Properties predicted by machine learning for possibly hypothetical materials (not first-principles results):

## AgSn2F6 (P21/c)
ML-r2SCAN+rVV10 results
energy of formation: -2.21 eV/atom

## MnP2O7 (Cmcm, no. 63), (111)-oriented surface, from the bulk band edges
ML-hybrid DFT (HSE06) results
ionization energy: 9.71 eV

## Fm-3m CoSi2(110) on Pnma SrZnO2(001)
ML-r2SCAN+rVV10 results
remark: this method failed a lab check
work of separation: 1.84 J/m²

## ZnIn9Bi2 (P4/mmm, no. 123)
ML-DFT (r2SCAN) results
energy of formation: 0.07 eV/atom